Formula	Space group	Method	Estimated band gap [eV]
Be4CdS5	I-4m2	ML-HSEsol	3.6
Ca4AsI5	C2/m	ML-HSE06	2.7